Rough figures, taken from calculations and perturbed at random

{"compound": "sapphire (alumina)", "system": "defect pair of O-site C and Al-site Mg", "method": "approximate HSE06", "pair binding energy (neutral defects, energy cost of separating the pair) [eV]": 2.63}
{"compound": "baddeleyite-type hafnium oxide", "system": "defect pair of Hf-site Lu and Hf-site Zr", "method": "approximate HSE06", "pair binding energy (neutral defects, energy cost of separating the pair) [eV]": 0.04}
{"compound": "SiC", "space_group": "P63mc", "system": "Mg migration by the interstitial mechanism, 4H, charge +2", "method": "approximate r2SCAN", "migration barrier in the (0 0 1) plane [eV]": 3.09}